A fitted model's guesses for materials that may not exist (not calculations):

compound & symmetry & functional & spin-orbit-corrected formation energy per atom [eV atom⁻¹] \\
\hline
Ta4Co2N & Fd-3m & ML-DFT-r2SCAN & -0.60 \\